According to ML-HSE06, AlSi3RuPt9 (P-42m) has an estimated band gap of 0.00 eV.